crystal & method & remark & threshold shift [V] \\
\hline
amorphous SiO$_2$–HfO$_2$ dielectric stack whose aluminum oxide interlayer contains 10.9×10¹⁴ cations per square centimetre & ML-r²SCAN & a learned potential made the glass; this method failed a lab check; the HfO2 is largely crystalline & 0.200 \\
amorphous SiO$_2$/HfO$_2$ interface modified by an oxide layer of 50 at.% B and 50 at.% Ra on a cation basis & ML-r²SCAN & a learned potential made the glass; this method failed a lab check; the HfO2 is largely crystalline & -0.931 \\
amorphous SiO$_2$/HfO$_2$ interface modified by an oxide layer of 75 at.% Ta and 25 at.% Mo on a cation basis & ML-r²SCAN & a learned potential made the glass; this method failed a lab check; the HfO2 is largely crystalline & -0.286 \\
amorphous SiO$_2$/HfO$_2$ interface modified by an oxide layer of 75 at.% Sn and 25 at.% V on a cation basis & ML-r²SCAN & a learned potential made the glass; this method failed a lab check; the HfO2 is largely crystalline & -0.080 \\
amorphous SiO2/HfO2 with an oxide layer of 75% U and 25% Na & ML-r²SCAN & a learned potential made the glass; this method failed a lab check; the HfO2 is largely crystalline & -0.522 \\
amorphous SiO$_2$/HfO$_2$ interface modified by an oxide layer of 75 at.% Ca and 25 at.% V on a cation basis & ML-r²SCAN & a learned potential made the glass; this method failed a lab check; the HfO2 is largely crystalline & -0.661 \\
amorphous SiO$_2$/HfO$_2$ interface modified by an oxide layer of 75 at.% Ta and 25 at.% W on a cation basis & ML-r²SCAN & a learned potential made the glass; this method failed a lab check; the HfO2 is largely crystalline & -0.226 \\
amorphous SiO$_2$/HfO$_2$ with a mixed-oxide dipole layer (50% Na, 50% Sr, 10.9×10¹⁴ cations/cm²) & ML-r²SCAN & a learned potential made the glass; this method failed a lab check; the HfO2 is largely crystalline & -1.425 \\
amorphous SiO$_2$/HfO$_2$ interface modified by an oxide layer of 75 at.% Na and 25 at.% Hg on a cation basis & ML-r²SCAN & a learned potential made the glass; this method failed a lab check; the HfO2 is largely crystalline & -1.532 \\
amorphous SiO2/HfO2 with an oxide layer of Ho & ML-r²SCAN & a learned potential made the glass; this method failed a lab check; the HfO2 is largely crystalline & -0.340 \\
amorphous SiO$_2$/HfO$_2$ interface modified by an oxide layer of 50 at.% La and 50 at.% Sc on a cation basis & ML-r²SCAN & a learned potential made the glass; this method failed a lab check; the HfO2 is largely crystalline & -0.418 \\
amorphous SiO2/HfO2 with an oxide layer of 75% V and 25% Sr & ML-r²SCAN & a learned potential made the glass; this method failed a lab check; the HfO2 is largely crystalline & -0.470 \\
amorphous SiO$_2$/HfO$_2$ interface modified by an oxide layer of 50 at.% Eu and 50 at.% Li on a cation basis & ML-r²SCAN & a learned potential made the glass; this method failed a lab check; the HfO2 is largely crystalline & -0.695 \\
amorphous SiO2/HfO2 with an oxide layer of 75% Dy and 25% Sn & ML-r²SCAN & a learned potential made the glass; this method failed a lab check; the HfO2 is largely crystalline & -0.311 \\
amorphous SiO2/HfO2 with an oxide layer of 75% Na and 25% Al & ML-r²SCAN & a learned potential made the glass; this method failed a lab check; the HfO2 is largely crystalline & -1.206 \\
amorphous SiO$_2$/HfO$_2$ interface modified by an oxide layer of 50 at.% In and 50 at.% Ca on a cation basis & ML-r²SCAN & a learned potential made the glass; this method failed a lab check; the HfO2 is largely crystalline & -0.581 \\